Values estimated by a neural network for real and hypothetical materials:

Q: What does ML-r²SCAN give for the a-SiO₂/a-HfO₂ interface with P–B oxide interlayer (cation ratio 75:25) (remark: a learned potential made the glass; this method failed a lab check; the HfO2 is largely crystalline)?
A: The shift in threshold voltage is -0.428 V.

Q: What does ML-r²SCAN give for an amorphous SiO₂–HfO₂ dielectric stack whose holmium oxide interlayer contains 10.9×10¹⁴ cations per square centimetre (remark: a learned potential made the glass; this method failed a lab check; the HfO2 is largely crystalline)?
A: The shift in threshold voltage is -0.340 V.

Q: What does ML-r²SCAN give for the a-SiO₂/a-HfO₂ interface with Ag–Be oxide interlayer (cation ratio 75:25) (remark: a learned potential made the glass; this method failed a lab check; the HfO2 is largely crystalline)?
A: The shift in threshold voltage is -0.816 V.

Task: estimate the ML-r²SCAN result for amorphous SiO2/HfO2 with an oxide layer of Sr (remark: a learned potential made the glass; this method failed a lab check; the HfO2 is largely crystalline).
Answer: shift in threshold voltage -1.148 V

Task: estimate the ML-r²SCAN result for the a-SiO₂/a-HfO₂ interface with Gd–Pr oxide interlayer (cation ratio 75:25) (remark: a learned potential made the glass; this method failed a lab check; the HfO2 is largely crystalline).
Answer: shift in threshold voltage -0.496 V

Q: What does ML-r²SCAN give for (Ga,Tm)Ox-inserted amorphous SiO₂/HfO₂ at a cation dose of 3.6×10¹⁴ cm⁻² (50% Ga, 50% Tm) (remark: a learned potential made the glass; this method failed a lab check; the HfO2 is largely crystalline)?
A: The shift in threshold voltage is -0.078 V.

Q: What does ML-r²SCAN give for amorphous SiO2/HfO2 with an oxide layer of 50% Ca and 50% Sc (remark: a learned potential made the glass; this method failed a lab check; the HfO2 is largely crystalline)?
A: The shift in threshold voltage is -0.524 V.

Q: What does ML-r²SCAN give for the a-SiO₂/a-HfO₂ interface with Ga–B oxide interlayer (cation ratio 75:25) (remark: a learned potential made the glass; this method failed a lab check; the HfO2 is largely crystalline)?
A: The shift in threshold voltage is 0.097 V.

Task: estimate the ML-r²SCAN result for the a-SiO₂/a-HfO₂ interface with Sr–Ti oxide interlayer (cation ratio 50:50) (remark: a learned potential made the glass; this method failed a lab check; the HfO2 is largely crystalline).
Answer: shift in threshold voltage -0.628 V

Task: estimate the ML-r²SCAN result for the a-SiO₂/a-HfO₂ interface with Yb–Gd oxide interlayer (cation ratio 75:25) (remark: a learned potential made the glass; this method failed a lab check; the HfO2 is largely crystalline).
Answer: shift in threshold voltage -0.326 V

Q: What does ML-r²SCAN give for the a-SiO₂/a-HfO₂ interface with Ca–Ti oxide interlayer (cation ratio 50:50) (remark: a learned potential made the glass; this method failed a lab check; the HfO2 is largely crystalline)?
A: The shift in threshold voltage is -0.442 V.

Task: estimate the ML-r²SCAN result for the a-SiO₂/a-HfO₂ interface with La–Sr oxide interlayer (cation ratio 75:25) (remark: a learned potential made the glass; this method failed a lab check; the HfO2 is largely crystalline).
Answer: shift in threshold voltage -0.815 V

Task: estimate the ML-r²SCAN result for amorphous SiO2/HfO2 with an oxide layer of 75% Ti and 25% W (remark: a learned potential made the glass; this method failed a lab check; the HfO2 is largely crystalline).
Answer: shift in threshold voltage -0.150 V

Task: estimate the ML-r²SCAN result for the a-SiO₂/a-HfO₂ interface with Ti–Lu oxide interlayer (cation ratio 50:50) (remark: a learned potential made the glass; this method failed a lab check; the HfO2 is largely crystalline).
Answer: shift in threshold voltage -0.088 V

Task: estimate the ML-r²SCAN result for the a-SiO₂/a-HfO₂ interface with Ca–Lu oxide interlayer (cation ratio 75:25) (remark: a learned potential made the glass; this method failed a lab check; the HfO2 is largely crystalline).
Answer: shift in threshold voltage -0.737 V

Task: estimate the ML-r²SCAN result for amorphous SiO2/HfO2 with an oxide layer of 75% B and 25% Pr (remark: a learned potential made the glass; this method failed a lab check; the HfO2 is largely crystalline).
Answer: shift in threshold voltage -0.330 V